* YI$_{2}$Cl (C2/m): ML-HSE06 predicted band gap 3.84 eV